{"formula": "Fe2SbSe3", "sg": "Pm", "xc": "ML-r2SCAN", "vibrational free energy (600 K) [meV/atom]": -160}
{"formula": "Ag₈Al", "sg": "No. 139", "xc": "ML-r2SCAN", "vibrational free energy (600 K) [meV/atom]": -210}
{"formula": "Ag₂SnSiS₄", "sg": "No. 31", "xc": "ML-r2SCAN", "vibrational free energy (600 K) [meV/atom]": -166}
{"formula": "Sr4Sb6O19", "sg": "I23", "xc": "ML-r2SCAN", "vibrational free energy (600 K) [meV/atom]": -46}
{"formula": "CsCrAs₂Se₇", "sg": "No. 159", "xc": "ML-r2SCAN", "vibrational free energy (600 K) [meV/atom]": -202}
{"formula": "PrOs₂Ge₂", "sg": "No. 70", "xc": "ML-r2SCAN", "vibrational free energy (600 K) [meV/atom]": -169}
{"formula": "SrSnSe2", "sg": "C2/c", "xc": "ML-r²SCAN+rVV10", "vibrational free energy (600 K) [meV/atom]": -229}
{"formula": "Sc₂Ti₃Ag₃Pd₆", "sg": "No. 164", "xc": "ML-r2SCAN", "vibrational free energy (600 K) [meV/atom]": -183}
{"formula": "La₅MgIn₆", "sg": "No. 71", "xc": "ML-r2SCAN", "vibrational free energy (600 K) [meV/atom]": -246}
{"formula": "PdMn₂S₄", "sg": "No. 12", "xc": "ML-r2SCAN", "vibrational free energy (600 K) [meV/atom]": -134}
{"formula": "Sr2PbIrO6", "sg": "P21/c", "xc": "ML-r2SCAN", "vibrational free energy (600 K) [meV/atom]": -100}
{"formula": "SbIr₂Rh₂Cl₁₅", "sg": "No. 82", "xc": "ML-r²SCAN+rVV10", "vibrational free energy (600 K) [meV/atom]": -141}
{"formula": "MnSeO₄", "sg": "No. 15", "xc": "ML-r2SCAN", "vibrational free energy (600 K) [meV/atom]": -51}
{"formula": "YbCaNiH₄", "sg": "No. 198", "xc": "ML-r2SCAN", "vibrational free energy (600 K) [meV/atom]": 4}
{"formula": "CuAs₂O₆", "sg": "No. 225", "xc": "ML-r²SCAN+U", "vibrational free energy (600 K) [meV/atom]": -16}
{"formula": "ZrTiSi", "sg": "No. 62", "xc": "ML-r2SCAN", "vibrational free energy (600 K) [meV/atom]": -98}
{"formula": "RaMoO₄", "sg": "No. 141", "xc": "ML-r2SCAN", "vibrational free energy (600 K) [meV/atom]": -101}
{"formula": "Ca2PdN", "sg": "Cmcm", "xc": "ML-r2SCAN", "vibrational free energy (600 K) [meV/atom]": -131}
{"formula": "MgSr₄O₅", "sg": "No. 156", "xc": "ML-r2SCAN", "vibrational free energy (600 K) [meV/atom]": -97}
{"formula": "Mo₄S₂N", "sg": "No. 227", "xc": "ML-r2SCAN", "vibrational free energy (600 K) [meV/atom]": -89}
{"formula": "LiPtRhO₄", "sg": "No. 74", "xc": "ML-r2SCAN", "vibrational free energy (600 K) [meV/atom]": -21}
{"formula": "Ra₃SbN", "sg": "No. 194", "xc": "ML-r²SCAN+rVV10", "vibrational free energy (600 K) [meV/atom]": -255}
{"formula": "Hf₅Si₄", "sg": "No. 14", "xc": "ML-r2SCAN", "vibrational free energy (600 K) [meV/atom]": -127}
{"formula": "BiSCl", "sg": "R3", "xc": "ML-r²SCAN+rVV10", "vibrational free energy (600 K) [meV/atom]": -197}